ZrMn3C4 in Cmmm, (100) surface by ML-r2SCAN meta-GGA => specific surface energy 1.5 J m-2
CaLa electrode on a-SiO$_2$ by ML-r2SCAN meta-GGA (remark: a learned potential made the glass; this method failed a lab check) => effective work function 3.0 eV
amorphous Si85Ni15 oxide by ML-r2SCAN+rVV10 (remark: a learned potential made the glass) => E 67 GPa
CoZr on amorphous ZrO2 with 4.5 O/nm² between them by ML-r2SCAN meta-GGA (remark: a learned potential made the glass) => ideal work of separation with unrelaxed surfaces 3.8 J m-2
ordered Mg$_{0.2}$Cd$_{0.8}$Te in R3m by ML-r2SCAN+rVV10 => enthalpy of formation -0.6 eV per atom
Ni$_8$PSi$_7$ in P$\bar{1}$ by ML-r2SCAN meta-GGA => Drude plasma energy ħΩ_p 4.3 eV
La3Sb2S in P-3m1 by ML-HSE06 hybrid DFT => predicted bandgap 0.0 eV
GeInAlF6 in P3m1 by ML-r2SCAN meta-GGA (remark: without LO-TO splitting) => highest Γ-point phonon frequency 624 cm-1
SrMg2Zn12Ag18Pd9 in P3m1 by ML-r2SCAN meta-GGA => bulk resistivity at room temperature 9 uOhm cm
non-crystalline Hf$_{17.2}$Sc$_{12.6}$Mg$_{8.4}$O$_{61.8}$ by ML-r2SCAN+rVV10 (remark: a learned potential made the glass) => E 141 GPa
NaCa$_2$EuF$_8$ in I4/mmm by ML-r2SCAN and HSE06 => low-frequency dielectric constant 8
TiFe$_2$ in Fd$\bar{3}$m, (211) surface plane by ML-r2SCAN meta-GGA => vacuum work function 4.0 eV
film of Ir(111) on LaGaO$_3$(120) (orthorhombic perovskite type) by ML-r2SCAN+rVV10 with HSE06 band edges => E$_c$ − E$_F$ at the interface 2.9 eV
BeGeSe$_2$Br$_2$ in I$\bar{4}$2d, temperature: 300 by ML-r2SCAN meta-GGA => directionally averaged lattice thermal conductivity κ$_l$ at room temperature for a monoisotopic composition (Peierls–Boltzmann equation, r2SCAN) 1.0 W m⁻¹ K⁻¹
Pu3GaC3 in Cmcm by ML-r2SCAN meta-GGA => bulk modulus B 102 GPa
Zr4AuN2 in Cmcm by ML-r2SCAN meta-GGA => predicted bandgap 0.0 eV
Pt$_2$Te in P6$_3$/mmc, (11$\bar{2}$2) surface plane by ML-r2SCAN meta-GGA => specific surface energy 0.7 J m-2
URuSb$_2$ in P4/nmm by ML-r2SCAN meta-GGA => enthalpy of formation -0.5 eV per atom
Pb2Te in Pnma by ML-r2SCAN+rVV10 => predicted bandgap 0.0 eV
Y4IrIn3 in P4/mmm, (101) surface by ML-r2SCAN meta-GGA => vacuum work function 3.3 eV
Fe$_3$RhIr in Cmcm by ML-r2SCAN meta-GGA => Drude plasma energy ħΩ_p 4.5 eV
MgLa on AlN(000-1) by ML-r2SCAN with HSE06 band edges (remark: this method failed a lab check) => E$_c$ − E$_F$ at the interface 2.0 eV
LiAgFe$_2$S$_4$ in Pc by ML-r2SCAN meta-GGA (remark: without LO-TO splitting) => highest Γ-point phonon frequency 399 cm-1
ScGa/AlGaSb$_2$(001) interface by ML-r2SCAN with HSE06 band edges (remark: this method failed a lab check) => E$_c$ − E$_F$ at the interface 0.4 eV